Formula; Space group; Theory; Result
La2Gd2FeCo3S12; C2/c; ML-r²SCAN+U shifted to the HSE06 gap; estimated offset of the absorption onset above the band gap 0.19 eV
VNbTeO6; P-31c, no. 163; ML-r²SCAN+U; shear wave velocity 3.2 km s⁻¹
KRhO2; P21/c; ML-r2SCAN meta-GGA; phonon free energy at 600 K -71 meV/atom
Pd2VTe4; C2/m, no. 12; ML-r2SCAN meta-GGA; Curie–Weiss temperature 149 K